formula; symmetry; system; method; remark; result
Cu7Au; Fm-3m; -; ML-DFT-r2SCAN; -; α_V/3 at 300 K 16 ppm/K
rhombohedral BeMn6; R-3, No. 148; -; ML-DFT-r2SCAN; -; enthalpy of formation 0.0 eV per atom
amorphous Ge58S24Se18; -; -; ML-DFT-r2SCAN; a learned potential made the glass; total dielectric constant (electronic + ionic) 20
trigonal Sc5Nb4O15; P-3m1, No. 164; -; ML-DFT-r2SCAN; -; static dielectric constant 32
orthorhombic NaPd2B2; Fddd, No. 70; (001) facet; ML-DFT-r2SCAN; -; E_vac − E_F 3.1 eV
amorphous Si79Mo17Al4 oxide; -; -; ML-r2SCAN+rVV10; a learned potential made the glass; ρ 2.7 g/cm³
CsKYBPdO5; C2/m; -; ML-r2SCAN and HSE06; -; static dielectric constant 9
triclinic MoNOF7; P-1, No. 2; -; ML-r2SCAN and r2SCAN+rVV10; -; ε_∞ 2.3
rhombohedral Mn2AgAl3; R-3m, No. 166; (02-21) facet; ML-RPBE; -; RPBE ΔE_ads(*H) -0.2 eV
melt-quenched amorphous silicon phosphorus yttrium oxide (P/(Si+P+Y) = 0.21, Y/(Si+P+Y) = 0.13); -; -; ML-r2SCAN+rVV10; a learned potential made the glass; E 63 GPa
ML WSSe (Se side down) supported on Mg (10-10); -; -; ML-r2SCAN+rVV10; -; ideal work of separation (unrelaxed) 0.4 J m-2
hexagonal Ti3Nb6FeB2O17; P6_3, No. 173; -; ML-r2SCAN+U; -; m_h 8 m_0
trigonal CsK3Na2As2; P3m1, No. 156; O atom occupying an As lattice site; ML-r2SCAN+rVV10 with HSE06 band edges; further charges may be stable; charge-state transition level (0/-1) referenced to the VBM 1.2 eV
Ni (100) (Fm-3m) on a HfZrO4 (001) (P2_1) [ferroelectric hafnia (100)] substrate; -; -; ML-r2SCAN+rVV10 with HSE06 band edges; this method failed a lab check; Schottky barrier to the conduction band 1.6 eV
amorphous SiO2/HfO2 with a mixed-oxide dipole layer (50% In, 50% P); -; -; ML-DFT-r2SCAN; "a learned potential made the glass; this method failed a lab check; the HfO2 is largely crystalline"; change in threshold voltage -0.26 V
rhombohedral Li5Al20Zn2Cu15Ir6; R3, No. 146; -; ML-DFT-r2SCAN; -; estimated bandgap 0.0 eV
orthorhombic RhGeSe; Pbca, No. 61; -; ML-r2SCAN+rVV10; -; estimated bandgap 0.5 eV
orthorhombic Ti4ScIr; Fmmm, No. 69; -; ML-DFT-r2SCAN; -; enthalpy of formation -0.4 eV per atom
monoclinic YMoCo3; C2/m, No. 12; -; ML-r2SCAN+rVV10; -; estimated bandgap 0.0 eV
tetragonal RbKBa5Nb8O26; P4/mmm, No. 123; (110) facet; ML-DFT-r2SCAN; -; ionization energy 5.8 eV
tetragonal La2Sn2O7; I4_122, No. 98; Sn antisite on the La site; ML-r2SCAN with HSE06 band edges; further charges may be stable; charge-state transition level (+1/0) referenced to the VBM 2.9 eV
tetragonal Cd2AsCl; I-42d, No. 122; -; ML-DFT-r2SCAN; -; estimated bandgap 1.0 eV
film of ZrPd3 on β-Ga2O3 (-201); -; -; ML-DFT-r2SCAN; -; interface energy per unit area 0.1 J m-2
In0.6875Al0.3125P/Al0.875Ga0.125As on In0.25Al0.75As(001); -; -; ML-HSE06+SOC; this method failed a lab check; hole barrier from In0.6875Al0.3125P into Al0.875Ga0.125As -0.2 eV